HfB2(0001) (P6/mmm) contact on SnS(100) (Pnma) / ML-r2SCAN+rVV10 with HSE06 band edges (remark: this method failed a lab check) / electron barrier: 0.2 eV
W(110) (Im-3m) contact on Na3OCl(100) (Pm-3m), coincidence cell 2 / ML-r2SCAN+rVV10 with HSE06 band edges (remark: this method failed a lab check) / electron barrier: 0.3 eV
Ti3SiC2(0001) (P63/mmc) contact on TiS2(0001) (P-3m1) / ML-r2SCAN+rVV10 with HSE06 band edges (remark: this method failed a lab check) / electron barrier: 0.1 eV
Mo3Te4(01-12) (R-3) contact on Ag3PSe4(110) (Pmn21) / ML-r2SCAN+rVV10 with HSE06 band edges (remark: this method failed a lab check) / electron barrier: 0.9 eV
Al(100) (Fm-3m) contact on KF(100) (Fm-3m) / ML-r2SCAN+rVV10 with HSE06 band edges (remark: this method failed a lab check) / electron barrier: 2.8 eV
Fm-3m TiN(100) on F-43m GaN(110) / ML-r2SCAN+rVV10 with HSE06 band edges (remark: this method failed a lab check) / electron barrier: 0.7 eV
LuRh2(110) (Fd-3m) contact on SrAgP(10-10) (P63/mmc) / ML-r2SCAN+rVV10 with HSE06 band edges (remark: this method failed a lab check) / electron barrier: 0.9 eV
I-4 Zr3Te(110) on F-43m CdS(110) / ML-r2SCAN+rVV10 with HSE06 band edges (remark: this method failed a lab check) / electron barrier: 0.0 eV
LaSe(100) (Fm-3m) contact on MgF2(110) (P42/mnm) / ML-r2SCAN+rVV10 with HSE06 band edges (remark: this method failed a lab check) / electron barrier: 1.3 eV
Al(111) (Fm-3m) contact on BaHCl(001) (P4/nmm) / ML-r2SCAN+rVV10 with HSE06 band edges (remark: this method failed a lab check) / electron barrier: 1.9 eV
LaZn5(10-10) (P6/mmm) contact on Al2O3(11-23) (R-3c) / ML-r2SCAN+rVV10 with HSE06 band edges (remark: this method failed a lab check) / electron barrier: 3.7 eV
ZrPtGe(100) (Pnma) contact on KMgH3(100) (Pm-3m) / ML-r2SCAN+rVV10 with HSE06 band edges (remark: this method failed a lab check) / electron barrier: 0.9 eV
HfTe2(0001) (P-3m1) contact on In2Si2O7(110) (C2/m) / ML-r2SCAN+rVV10 with HSE06 band edges (remark: this method failed a lab check) / electron barrier: 1.5 eV
Fd-3m YRh2(100) on Pmn21 Cu2CdSiSe4(110) / ML-r2SCAN+rVV10 with HSE06 band edges (remark: this method failed a lab check) / electron barrier: 0.5 eV
TaNi2(110) (I4/mmm) contact on Ag2BaSnS4(010) (I222) / ML-r2SCAN+rVV10 with HSE06 band edges (remark: this method failed a lab check) / electron barrier: 1.0 eV
C(0001) (P63/mmc) contact on HfSe3(001) (P21/m) / ML-r2SCAN+rVV10 with HSE06 band edges (remark: this method failed a lab check) / electron barrier: 0.2 eV